Rough figures, taken from calculations and perturbed at random

{"formula": "α-Al2O3", "case": "Zn atom occupying an Al site beside a Zn_Al substitution", "xc": "approximate HSE06", "binding energy of the complex formed via Zn_Al(0) + Zn_Al(+1) → Zn_Al–Zn_Al(+1) [eV]": 0.4}
{"formula": "wurtzite GaN", "case": "V_Ga vacancy beside a Mn_Ga substitution", "xc": "approximate HSE06", "ε(0/-1) − E_V [eV]": 1.26}
{"formula": "ferroelectric orthorhombic HfO2", "case": "nearest-neighbour configuration of Y on the Hf sublattice and a single Sr atom replacing Hf", "xc": "approximate HSE06", "remark": "the host may rearrange around Sr_Hf(+1)", "charge-conserving binding energy for Sr_Hf(+1) + Y_Hf(-1) → Sr_Hf–Y_Hf(0) [eV]": 0.38}
{"formula": "4H-SiC", "sg": "P63mc", "case": "Be replacing a Si atom next to an extra, interstitial F atom", "xc": "approximate HSE06", "remark": "the host may rearrange around Be_Si–F_i(+1); Be_Si–F_i can rearrange into a lower defect", "thermodynamic charge transition level (+1/0) from the valence band [eV]": -0.11}
{"formula": "β-Si3N4", "sg": "P63/m", "case": "C on Si's site next to P on Si's site", "xc": "approximate HSE06", "binding energy associated with C_Si(-2) + P_Si(-1) → C_Si–P_Si(-3) [eV]": 1.26}
{"formula": "beta-Ga2O3", "sg": "C2/m", "case": "Hf on Ga's site next to Ti on Ga's site", "xc": "approximate HSE06", "pair binding energy at total charge +1 [eV]": 0.17}